Ca2ZnSnS5 (Cmc2_1) was studied in ML-r2SCAN, where its predicted least direct gap with spin-orbit coupling equals 1.0 eV. K2SeO3 (P-3m1) was studied in ML-HSE06, where its predicted least direct gap with spin-orbit coupling equals 5.9 eV. FrNaTeCl6 (P312) was studied in ML-r²SCAN+rVV10, where its predicted least direct gap with spin-orbit coupling equals 2.9 eV. Cs2Sr2BiN (P4mm) was studied in ML-HSE06, where its predicted least direct gap with spin-orbit coupling equals 0.8 eV. Within ML-HSE06, CsK2Ag3P2 (R-3m) is found to have a predicted least direct gap with spin-orbit coupling of 1.6 eV. Within ML-r2SCAN, PbZnGeS5 (C2/c) is found to have a predicted least direct gap with spin-orbit coupling of 1.0 eV. ordered MgTe0.25S0.75 (P1) was studied in ML-HSE06, where its predicted least direct gap with spin-orbit coupling equals 3.4 eV. Within ML-HSE06, C8H14ClNO (P2_1) is found to have a predicted least direct gap with spin-orbit coupling of 5.2 eV.